Rough figures, taken from calculations and perturbed at random

α-Al2O3, complex of hafnium substituting for aluminum and hafnium substituting for aluminum | approximate HSE06 | +2/+1 level relative to the VBM 5.2 eV
monoclinic HfO2, Sc on Hf's site next to a vacancy of O | approximate HSE06 | (0/-1) level measured from the valence band maximum 4.11 eV
4H-SiC in P63mc, first-neighbour pair formed by Ti substituting for Si and Sc on the Si sublattice | approximate HSE06 | (0/-1) level measured from the valence band maximum 0.48 eV
orthorhombic Si2N2O, aluminum atom occupying a silicon site | approximate HSE06 | thermodynamic charge transition level (+1/0) from the valence band 0.67 eV
germanium, nearest-neighbor pair of a missing Ge atom and P at a Ge site | approximate HSE06 | location of ε(-2/-3) above the valence band edge 0.56 eV
beta-Ga2O3, complex of sulfur at an oxygen site and the oxygen vacancy | approximate HSE06 | transition level above valence band (+4/+2) 1.02 eV
anatase TiO2 in I41/amd, nitrogen at an oxygen site beside nitrogen at an oxygen site | approximate HSE06 (remark: a level of N_O–N_O may be missing) | (+2/-2) level measured from the valence band maximum 2.62 eV
c-In2O3, Zn at an In site beside substitutional N on the O sublattice | approximate HSE06 (remark: at or just beyond a band edge in HSE06) | energy of the -1/-2 transition above the valence band top 2.89 eV
HfZrO4 in Pc, titanium replacing a hafnium atom beside magnesium replacing a hafnium atom, an ordered alloy | approximate HSE06 (remark: the host may rearrange around Mg_Hf–Ti_Hf(+1)) | thermodynamic charge transition level (+1/0) from the valence band 1.29 eV